ML-r2SCAN+U+rVV10 shifted to the HSE06 gap gives Br6 Ge2 V1 [C2/m, monoclinic] an index of refraction at 589 nm of 2.36.

ML-r2SCAN+U shifted to the HSE06 gap predicts that Ca2 Cr1 O6 Ta1 [P-1, triclinic] has an index of refraction at 589 nm of 2.13.

ML-r2SCAN shifted to the HSE06 gap predicts that Cs1 In1 O2 [I-42d, tetragonal] has an index of refraction at 589 nm of 1.89.

ML-r2SCAN shifted to the HSE06 gap gives K1 Lu1 O3 Pd1 [C2/m, monoclinic] an index of refraction at 589 nm of 2.21.

ML-r2SCAN shifted to the HSE06 gap predicts that Rb2AgF6 [I4/mmm] has an index of refraction at 589 nm of 1.85.

ML-r2SCAN+rVV10 shifted to the HSE06 gap predicts that Ga2 Mn1 S3 Se1 [P1, triclinic] has an index of refraction at 589 nm of 2.47.

ML-r2SCAN+rVV10 shifted to the HSE06 gap predicts that Ba1 Bi1 Ca2 Sb1 [Pmmn, orthorhombic] has an index of refraction at 589 nm of 3.99.

ML-r2SCAN shifted to the HSE06 gap predicts that K1 Na2 P1 S4 [I-42m, tetragonal] has an index of refraction at 589 nm of 2.00.

ML-r2SCAN+rVV10 shifted to the HSE06 gap gives Hg1 S1 Sn1 [R3m, rhombohedral] an index of refraction at 589 nm of 3.60.

ML-r2SCAN shifted to the HSE06 gap predicts that Br2 Hf3 Nd2 O8 [Cm, monoclinic] has an index of refraction at 589 nm of 2.05.

ML-r2SCAN shifted to the HSE06 gap predicts that Ca1 F6 Ge1 [R-3m, rhombohedral] has an index of refraction at 589 nm of 1.44.

ML-r2SCAN+rVV10 shifted to the HSE06 gap predicts that C<sub>8</sub>H<sub>9</sub>BCuF<sub>6</sub>N<sub>4</sub> [P4/nbm, tetragonal] has an index of refraction at 589 nm of 1.62.